Q: What does ML-r2SCAN meta-GGA give for trigonal AlCa₄InMg₂ in P3̄m1, #164?
A: The estimated E_gap is 0.00 eV.

Task: estimate the ML-r2SCAN meta-GGA result for orthorhombic Al₂Ca₂Pd₅Zn₄ in Pbam, #55.
Answer: E_f -0.66 eV per atom

Task: estimate the ML-r2SCAN meta-GGA result for trigonal Ag₁₀Ir₃Ti₇ in P3̄1m, #162.
Answer: E_f -0.28 eV per atom

Q: What does ML-r2SCAN+rVV10 give for a PtGe₂(101)/orthorhombic BaTiO₃(100) stack (remark: this method failed a lab check)?
A: The work per unit area to separate the interface into two free surfaces is 1.15 J/m^2.

Q: What does ML-r2SCAN on a learned potential's paths give for copper vacancy hopping in tetragonal Cu₂HfO₂ in I4₁/amd, #141 (ion charge: 1, path: the easiest)?
A: The migration energy barrier is 0.60 eV.

Task: estimate the ML-r2SCAN meta-GGA result for tetragonal Au₂S₂Sr in I4₁/amd, #141.
Answer: orientation-averaged linear expansion coefficient α(300 K) 11.1 10⁻⁶/K

Task: estimate the ML-r2SCAN meta-GGA result for hexagonal CTeY₂ in P6₃/mmc, #194.
Answer: ħω_p 1.34 eV

Q: What does ML-DD-RSH-CAM give for N(O) in orthorhombic O₅V₂ in Pnma, #62 (remark: further charges may be stable)?
A: The ε(0/+) − E_v is 2.21 eV.

Task: estimate the ML-HSE06 hybrid DFT result for monoclinic Br₆GeTi in Cm, #8.
Answer: estimated E_gap 2.03 eV

Task: estimate the ML-r2SCAN+rVV10 result for glassy Si₀.₃₉Sb₀.₃Se₀.₂Ge₀.₁₁ (remark: a learned potential made the glass).
Answer: mass density (ρ) 4.50 g/cm³

Task: estimate the ML-r2SCAN meta-GGA result for cubic Cu₆In₄La₆Ru in F4̄3m, #216.
Answer: estimated E_gap 0.00 eV

Task: estimate the ML-r2SCAN on a learned potential's paths result for zinc vacancy hopping in triclinic O₄WZn in P1̄, #2 (ion charge: 2, path: the easiest).
Answer: migration energy barrier 1.05 eV